{"compound": "Y₄Ni₄In", "space_group": "C2/m", "system": "neutral missing Ni atom (VNi), at the Ni-rich extreme", "method": "ML-DFT-r2SCAN", "ΔEf [eV]": 0.86}
{"compound": "MgAl₂O₄", "space_group": "P2₁", "system": "neutral missing Al atom (VAl), at the Al-rich extreme", "method": "ML-DFT-r2SCAN", "ΔEf [eV]": 12.67}
{"compound": "Ru2Ga3", "space_group": "I4/mmm", "system": "neutral Ru vacancy, Ru-rich", "method": "ML-DFT-r2SCAN", "ΔEf [eV]": 0.83}
{"compound": "LaYO₃", "space_group": "Ibca", "system": "neutral missing Y atom (VY), at the Y-rich extreme", "method": "ML-DFT-r2SCAN", "ΔEf [eV]": 13.18}